Estimates, from a fitted model

For each compound: ML-estimated formation enthalpy [eV/atom]; ML-estimated volume per atom [Å^3]; ML-estimated Debye θ [kelvin]; ML-estimated bulk modulus B [GPa]; ML-estimated elastic modulus E [gigapascals]
Mo3N2 is -0.37, 11.0, 540, 350, 391
V4PN2 is -1.01, 10.7, 630, 230, 348
Y2Se3 is -2.14, 28, 250, 55, 66
Ge2Bi6Se10S is -0.33, 27, 180, 44, 53
MgZn2S3 is -1.26, 21, 340, 69, 73
ZnSe2I6 is -0.19, 39, 110, 11, 14.8
Mn17Si4 is -0.20, 12.0, 480, 140, 205
NaLi2CeCl6 [Fm-3m] is -2.35, 24, 250, 26, 32.3
Co3Te2 is -0.14, 17.3, 240, 62, 80
HoCoS3 is -1.39, 17.9, 330, 90, 117
Cs3PbBr5 is -1.69, 42, 110, 10, 14.3
Li6MoN4 is -0.75, 10.0, 600, 71, 122
AgGdF4 is -3.27, 14.3, 270, 80, 68
BaN [F-43m, no. 216] is -0.60, 25, 190, 33, 42.0
Dy9Fe3Ga7Mn2Se29 is -1.30, 24, 230, 55, 62
AlBrO [Pmmn] is -2.54, 17.8, 340, 42, 75
K2OsI6 is -0.74, 38, 100, 14, 14.5
Rb4TaBe12Ga6 is -0.04, 18.3, 360, 55, 94
KHg5F11 is -1.74, 15.0, 180, 70, 41.8
Cs2ZrO3 (cesium metazirconate) is -2.76, 22, 230, 48, 54
K4Ba6PBr3O9 is -2.69, 23, 220, 40, 46.2
Sm2CCl2 is -1.73, 23, 240, 40, 55
Ba3GeBr2 is -1.68, 39, 170, 25, 33.4
Hg3Pb is -0.04, 25, 74, 36, 15.5